A fitted model's guesses for materials that may not exist.

We ran ML-r²SCAN+rVV10 on 1L-h-BN on a Ti2CCl2 electrode and found that its rigid work of separation is 0.26 J/m2. We ran ML-r²SCAN+rVV10 on 1L-GaSe on an Y(10-10) electrode and found that its rigid work of separation is 5.49 J/m2. When 1L-Bi2Se3 on a VS2 electrode is calculated with ML-r²SCAN+rVV10, the rigid work of separation is 0.27 J/m2. When 1L-ZrS3 on a ZrSiSe electrode is calculated with ML-r²SCAN+rVV10, the rigid work of separation is 0.30 J/m2. We ran ML-r²SCAN+rVV10 on monolayer MoS2 on Cu(100) and found that its rigid work of separation is 1.12 J/m2. When monolayer MoSi2N4 on RuO2(110) is calculated with ML-r²SCAN+rVV10, the rigid work of separation is 0.39 J/m2. We ran ML-r²SCAN+rVV10 on 1L-ZrS3 on a Hf(0001) electrode and found that its rigid work of separation is 6.25 J/m2. We ran ML-r²SCAN+rVV10 on 1L-Bi2Te3 on a NiTe2 electrode and found that its rigid work of separation is 0.29 J/m2.